TiN(100) covered by Bi(0001) by ML-r²SCAN+rVV10 => contact potential 1.29 eV
Ca2Pt3CuGe4 (space group P-4m2) by ML-DFT (r2SCAN) => reflectance (650 nm) 67.3 %
tetragonal BaSrMg₄As₂N₂ (space group P4/mmm, no. 123) by ML-r²SCAN + spin-orbit coupling => conduction spin splitting 0.0 meV
orthorhombic CsRbSe (space group Immm, no. 71) by ML-r²SCAN and r²SCAN+rVV10 => reflectance below the gap 0.091
monoclinic Cu₂Ni₆Ag₉Ge₃ (space group Pm, no. 6) by ML-GW (G0W0@r²SCAN) => estimated least direct gap 0.85 eV
cubic Mg₁₂AlGa₃Si₈ (space group Fd3̄m, no. 227) by ML-DFT (r2SCAN) => hydrostatic bulk modulus 63 GPa
monoclinic Hf₂P₂PbO₁₀ (space group C2/c, no. 15) by ML-DFT (r2SCAN) => estimated gap slope with log volume -3.78 eV
(001)-oriented monoclinic BaHfV₂O₈ surface (space group C2/m, no. 12), from the bulk band edges by ML-DFT (r2SCAN) => electron affinity 1.83 eV